Values estimated by a neural network for materials that may not exist:

According to ML-DFT-r2SCAN, amorphous SiO2–CaO–Y2O3 (80.9 mol% SiO2, 12.8 mol% CaO, 6.4 mol% Y2O3) (remark: a learned potential made the glass) has a dielectric constant κ (static) of 6.26.
At the ML-DFT-r2SCAN level, amorphous ZrO2–TiO2–HfO2 (59 mol% ZrO2, 26 mol% TiO2, 15 mol% HfO2) (remark: a learned potential made the glass) shows a dielectric constant κ (static) of 24.3.
According to ML-DFT-r2SCAN, amorphous Y41Ti33Hf14Si12 oxide (remark: a learned potential made the glass) has a dielectric constant κ (static) of 19.1.
According to ML-DFT-r2SCAN, amorphous Hf39Se55Te6 (remark: a learned potential made the glass) has a dielectric constant κ (static) of 19.0.
At the ML-DFT-r2SCAN level, amorphous Mo68Sb32 oxide (remark: a learned potential made the glass) shows a dielectric constant κ (static) of 14.5.
According to ML-DFT-r2SCAN, amorphous SiO2–Al2O3–Ta2O5 (93 mol% SiO2, 3.7 mol% Al2O3, 3.2 mol% Ta2O5) (remark: a learned potential made the glass) has a dielectric constant κ (static) of 4.27.
According to ML-DFT-r2SCAN, amorphous Al40Ta37Hf23 oxide (remark: a learned potential made the glass) has a dielectric constant κ (static) of 14.2.
According to ML-DFT-r2SCAN, amorphous Fe46Na32K22 oxide (remark: a learned potential made the glass) has a dielectric constant κ (static) of 9.7.
According to ML-DFT-r2SCAN, amorphous La0.53Hf0.47O1.1N0.43 (remark: a learned potential made the glass) has a dielectric constant κ (static) of 24.2.
At the ML-DFT-r2SCAN level, amorphous Al0.44Hf0.4Zr0.13Si0.03O1.27N0.34 (remark: a learned potential made the glass) shows a dielectric constant κ (static) of 16.1.
At the ML-DFT-r2SCAN level, amorphous Si68Y25B4Mg3 oxynitride with 50% N (remark: a learned potential made the glass) shows a dielectric constant κ (static) of 10.3.
At the ML-DFT-r2SCAN level, amorphous (SiO2)0.74(Al2O3)0.098(B2O3)0.058(TiO2)0.104 (remark: a learned potential made the glass) shows a dielectric constant κ (static) of 4.74.
According to ML-DFT-r2SCAN, amorphous SiO2–SrO (79 mol% SiO2, 21 mol% SrO) (remark: a learned potential made the glass) has a dielectric constant κ (static) of 5.99.
At the ML-DFT-r2SCAN level, amorphous B40H37N23 (mass density 2.491 g cm⁻³) (remark: a learned potential made the glass) shows a dielectric constant κ (static) of 8.0.
According to ML-DFT-r2SCAN, amorphous (SiO2)0.491(Ga2O3)0.17(SnO2)0.339 (remark: a learned potential made the glass) has a dielectric constant κ (static) of 8.2.
According to ML-DFT-r2SCAN, amorphous Al66Ti15Ge11Hf8 oxide (remark: a learned potential made the glass) has a dielectric constant κ (static) of 11.4.
At the ML-DFT-r2SCAN level, amorphous (ZrO2)0.6(ZnO)0.4 (remark: a learned potential made the glass) shows a dielectric constant κ (static) of 20.9.
According to ML-DFT-r2SCAN, amorphous In30As39Te11Se20 (at.%) (remark: a learned potential made the glass) has a dielectric constant κ (static) of 21.4.
At the ML-DFT-r2SCAN level, amorphous As43Te25Se32 (at.%) (remark: a learned potential made the glass) shows a dielectric constant κ (static) of 16.3.
According to ML-DFT-r2SCAN, amorphous Sb75Zr25 oxide (remark: a learned potential made the glass) has a dielectric constant κ (static) of 15.9.
According to ML-DFT-r2SCAN, amorphous Ge25P13Se62 (at.%) (remark: a learned potential made the glass) has a dielectric constant κ (static) of 9.0.
At the ML-DFT-r2SCAN level, amorphous (HfO2)0.407(ZnO)0.271(In2O3)0.13(SnO2)0.192 (remark: a learned potential made the glass) shows a dielectric constant κ (static) of 16.8.
According to ML-DFT-r2SCAN, amorphous (Al2O3)0.389(MgO)0.278(HfO2)0.222(SiO2)0.111 (remark: a learned potential made the glass) has a dielectric constant κ (static) of 10.1.
At the ML-DFT-r2SCAN level, amorphous Si54Ta46 oxide (remark: a learned potential made the glass) shows a dielectric constant κ (static) of 8.4.